Neural-network predictions for materials that may not exist (not first-principles results):

Q: What does ML-r²SCAN shifted to the HSE06 gap give for GaGeP4Zn2 (P1)?
A: The n(0) is 3.30.

Q: What does ML-r²SCAN shifted to the HSE06 gap + spin-orbit coupling give for CsGe2RbS8Sc2 (Pc)?
A: The n(0) is 2.19.

Q: What does ML-r²SCAN+rVV10 shifted to the HSE06 gap give for Cs3PaS3Se3Sr2 (P-1)?
A: The n(0) is 2.08.

Task: estimate the ML-r²SCAN shifted to the HSE06 gap result for As2Mg2Zn (P63/mmc).
Answer: n(0) 3.30

Q: What does ML-r²SCAN+rVV10 shifted to the HSE06 gap give for Br2I4K2Pu (P1)?
A: The n(0) is 2.04.

Q: What does ML-r²SCAN+rVV10 shifted to the HSE06 gap give for (NO)(SeO3Cl) (P21/c)?
A: The n(0) is 1.93.

Task: estimate the ML-r²SCAN shifted to the HSE06 gap result for Zn3Ta4O13 (P-1).
Answer: n(0) 2.06

Task: estimate the ML-r²SCAN shifted to the HSE06 gap result for Ca2O6RuTm (P21/c).
Answer: n(0) 2.23

Q: What does ML-r²SCAN+rVV10 shifted to the HSE06 gap give for I6InK2Tl (R3)?
A: The n(0) is 2.09.

Q: What does ML-r²SCAN shifted to the HSE06 gap give for La2Se4Zn (Pnma)?
A: The n(0) is 2.44.

Q: What does ML-r²SCAN shifted to the HSE06 gap give for YMg3P3 (P63/mmc)?
A: The n(0) is 2.82.

Task: estimate the ML-r²SCAN+U shifted to the HSE06 gap result for Bi2Mo3O6S8Sc2 (Cmmm).
Answer: n(0) 2.94

Q: What does ML-r²SCAN shifted to the HSE06 gap + spin-orbit coupling give for CdF6Tl2Zn (P4/mmm)?
A: The n(0) is 1.79.

Task: estimate the ML-r²SCAN shifted to the HSE06 gap result for Gd4N2Se3 (C2/m).
Answer: n(0) 2.55

Q: What does ML-r²SCAN+rVV10 shifted to the HSE06 gap give for ClGaTe (Pmn21)?
A: The n(0) is 2.40.

Task: estimate the ML-r²SCAN shifted to the HSE06 gap result for ordered In1.5Ga0.5O3 (P21/c).
Answer: n(0) 2.04

Q: What does ML-r²SCAN shifted to the HSE06 gap give for K8Cd2Ag3Rh3F24 (P1)?
A: The n(0) is 1.598.

Q: What does ML-r²SCAN+U shifted to the HSE06 gap give for KMgMoO4 (Pnma)?
A: The n(0) is 1.88.

Q: What does ML-r²SCAN+rVV10 shifted to the HSE06 gap give for Bi3S6Tb (P21/m)?
A: The n(0) is 3.11.

Q: What does ML-r²SCAN+rVV10 shifted to the HSE06 gap give for Br6F2MgNa6 (P1)?
A: The n(0) is 1.65.

Task: estimate the ML-r²SCAN+rVV10 shifted to the HSE06 gap result for ordered Rb0.5K0.5S (P-62m).
Answer: n(0) 1.79

Task: estimate the ML-r²SCAN shifted to the HSE06 gap result for RaZnOSe (Cmcm).
Answer: n(0) 2.25

Q: What does ML-r²SCAN+rVV10 shifted to the HSE06 gap give for Sb20H14Br2 (P21/c)?
A: The n(0) is 3.05.

Q: What does ML-r²SCAN shifted to the HSE06 gap give for Cu2GeS4Zn (I-4)?
A: The n(0) is 2.70.